Rough figures, taken from calculations and perturbed at random

approximate HSE06 run on monoclinic Ga2O3, one Fe atom in place of a host Ga atom adjacent to Sn on the Ga sublattice finished: binding energy at E_F = the conduction band's bottom = 0.58 eV
approximate HSE06 run on MoS2 (P63/mmc), interstitial C atoms carrying total charge 0, bulk 2H finished: activation energy for migration (within the (0 0 1) plane) = 1.96 eV